compound; space group; functional; mdh* [m0]
Ba2SeS; R-3m; ML-r²SCAN+rVV10; 2.0
Ra4SiSnPbS9; P1; ML-r²SCAN+rVV10; 4
Ba3MgBi2; Fdd2; ML-r²SCAN+rVV10; 2.4
AgSbF4; I41md; ML-DFT-r2SCAN; 3.9